Surrogate-model predictions

Q: What does ML-estimated r²SCAN+rVV10 give for WS2 (0001) with an YMg (100) overlayer (remark: this method failed a lab check: work of separation)?
A: The work of separation is 1.52 J/m².

Task: estimate the ML-estimated r²SCAN+rVV10 result for ThSe2 (101) with a ScSb (100) overlayer (remark: this method failed a lab check: work of separation).
Answer: work of separation 0.5 J/m²

Q: What does ML-estimated r²SCAN+rVV10 give for Rh2P (111) with a Co2MnSi (111) overlayer?
A: The work of separation is 4.25 J/m².

Q: What does ML-estimated r²SCAN+rVV10 give for Fd-3m SrPd2(100) on Pbam Ru5Si3(010)?
A: The work of separation is 2.94 J/m².

Task: estimate the ML-estimated r²SCAN+rVV10 result for P63/mcm Zr5Al3C(10-11) on I4/mcm CoSn2(101).
Answer: work of separation 2.7 J/m²

Task: estimate the ML-estimated r²SCAN+rVV10 result for Bi2TeO6 (010) with a PrPt2 (100) overlayer (remark: this method failed a lab check: work of separation).
Answer: work of separation 3.01 J/m²

Task: estimate the ML-estimated r²SCAN+rVV10 result for ScTe (10-10) with a RuB2 (100) overlayer.
Answer: work of separation 1.17 J/m²

Task: estimate the ML-estimated r²SCAN+rVV10 result for LaCuO2 (01-12) with a CaZn2As2 (10-11) overlayer.
Answer: work of separation 0.87 J/m²

Task: estimate the ML-estimated r²SCAN+rVV10 result for P63/mmc Zn(0001) on Pm-3m VTc(111).
Answer: work of separation 3.68 J/m²

Q: What does ML-estimated r²SCAN+rVV10 give for Pbam Ru5Si3(100) on Fm-3m Ag(110)?
A: The work of separation is 2.62 J/m².

Q: What does ML-estimated r²SCAN+rVV10 give for Pnma Sb2Se3(101) on P4mm BaTiO3(110)?
A: The work of separation is 0.54 J/m².

Q: What does ML-estimated r²SCAN+rVV10 give for Mg(0001) on HfSi2(111) (C49 structure) (remark: this method has passed no lab check, and failed one on pairs that react)?
A: The work of separation is 1.82 J/m².